Q: What does ML-DFT-r2SCAN give for the (123) facet of orthorhombic At3Zn2Nb9 (Immm)?
A: The surface energy γ is 0.8 J/m2.

Q: What does ML-DFT-r2SCAN give for tetragonal Mo8Rh (I4/mmm)?
A: The plasma frequency ω_p is 5.0 eV.